crystal	space group	theory	shear elastic modulus [GPa]
Mn6Zn22Si3	R-3m, #166	ML-r²SCAN+rVV10	55